ZrLa electrode on a-Al2O3; ML-r2SCAN meta-GGA (remark: a learned potential made the glass); work of adhesion Wad for rigid separation: 2.90 J m⁻²
Ca3Cr electrode on a-HfO2; ML-r2SCAN meta-GGA (remark: a learned potential made the glass); work of adhesion Wad for rigid separation: 3.00 J m⁻²
Zn3Ni electrode on a-HfO2; ML-r2SCAN meta-GGA (remark: a learned potential made the glass); work of adhesion Wad for rigid separation: 0.98 J m⁻²
crystalline Ir3Os electrode on a-HfO2; ML-r2SCAN meta-GGA (remark: a learned potential made the glass); work of adhesion Wad for rigid separation: 1.49 J m⁻²
MnRu on amorphous SiO2; ML-r2SCAN meta-GGA (remark: a learned potential made the glass); work of adhesion Wad for rigid separation: 0.93 J m⁻²
crystalline ScMoC2 electrode on a-HfO2, with 4.5 O/nm² at the interface; ML-r2SCAN meta-GGA (remark: a learned potential made the glass); work of adhesion Wad for rigid separation: 3.53 J m⁻²
crystalline PtZrN2 electrode on a-HfO2, with 2 O/nm² at the interface; ML-r2SCAN meta-GGA (remark: a learned potential made the glass); work of adhesion Wad for rigid separation: 3.42 J m⁻²
crystalline ScTiN2 on amorphous Al2O3 with 2 O/nm² between them; ML-r2SCAN meta-GGA (remark: a learned potential made the glass); work of adhesion Wad for rigid separation: 3.25 J m⁻²
crystalline Ta3NbN4 on amorphous Al2O3 with 2 O/nm² between them; ML-r2SCAN meta-GGA (remark: a learned potential made the glass); work of adhesion Wad for rigid separation: 3.00 J m⁻²
crystalline Co3ZrN4 electrode on a-HfO2, with 2 O/nm² at the interface; ML-r2SCAN meta-GGA (remark: a learned potential made the glass); work of adhesion Wad for rigid separation: 3.07 J m⁻²
crystalline NbW electrode on a-ZrO2; ML-r2SCAN meta-GGA (remark: a learned potential made the glass); work of adhesion Wad for rigid separation: 3.30 J m⁻²
Pd3Sr electrode on a-Al2O3, with 2 O/nm² at the interface; ML-r2SCAN meta-GGA (remark: a learned potential made the glass); work of adhesion Wad for rigid separation: 2.14 J m⁻²
crystalline Ag3Nb electrode on a-SiO2; ML-r2SCAN meta-GGA (remark: a learned potential made the glass); work of adhesion Wad for rigid separation: 0.57 J m⁻²
MoRh electrode on a-HfO2, with 7 O/nm² at the interface; ML-r2SCAN meta-GGA (remark: a learned potential made the glass); work of adhesion Wad for rigid separation: 2.61 J m⁻²
Mg3Rh electrode on a-HfO2; ML-r2SCAN meta-GGA (remark: a learned potential made the glass); work of adhesion Wad for rigid separation: 1.93 J m⁻²
crystalline NbVC2 on amorphous Al2O3 with 7 O/nm² between them; ML-r2SCAN meta-GGA (remark: a learned potential made the glass); work of adhesion Wad for rigid separation: 2.00 J m⁻²